Estimates, from a fitted model

For each compound: ML-estimated fundamental gap [electron-volts]; ML-estimated modulus of compression [GPa]; ML-estimated enthalpy of formation [eV/atom]; ML-estimated tensile modulus [GPa]
KRb(PSe₄)₂ | 2.29 14.2 -0.54 19
Mn₃TeMo₂O₁₁ | 2.77 68 -1.9 74
Ca₂CdP₁.₉As₀.₁ | 1.90 55 -1.0 80
InHg5BiSe3S5 | 1.39 39.8 -0.34 40
Al5Zn3GaSe10S2 | 3.30 51 -1.0 68
Mg₀.₄Ni₀.₆O | 4.12 176 -2.0 250
TlNiPO₃ | 2.81 58 -1.7 75
K₃In₃Sn₇S₂₀ | 2.20 25.4 -0.75 38
Cs0.99Cu0.01PSe4 | 2.05 11.8 -0.57 15
Pb2Co(OH)6 | 3.01 38.1 -1.1 49
CsSnCl2.83Br0.17 | 2.63 20.0 -1.6 25
R-3m KHo0.9Tb0.1Se2 | 3.09 40.5 -2.0 62
CsLuP₄O₁₂ | 7.50 41.4 -2.8 65
Rb₂Gd₂Sb₂Se₉ | 1.37 25.4 -1.1 32
BaGd₂Ge₃O₁₀ | 4.87 99 -2.8 100
RbVWS₆ | 1.30 18.4 -0.8 24
BaCuAlSe₃ | 2.50 43.3 -1.4 59
Sn₁.₈Co₀.₂WO₅ | 2.17 36.3 -1.8 56
Tb₃.₅Dy₁.₅Gd₁₁O₂₄ | 5.10 138 -3.8 160
Rb₂Ag₃Sb₃S₇ | 2.08 21.8 -0.51 27
Ga₀.₉₆Al₀.₀₄I₃ (#14) | 2.93 9.7 -0.62 14
Ca₅(La₇O₁₃)₂ | 5.18 109 -3.6 140
Rb₂CdBr₂Cl₂ | 4.31 18.5 -1.8 21
Sn₀.₉Te₀.₈₇Pb₀.₁Se₀.₁₃ | 0.17 39.7 -0.32 57